compound	symmetry	theory	net magnetization [T]
La3Ga6CuAg4Ru8	P1	ML-r2SCAN meta-GGA	0.032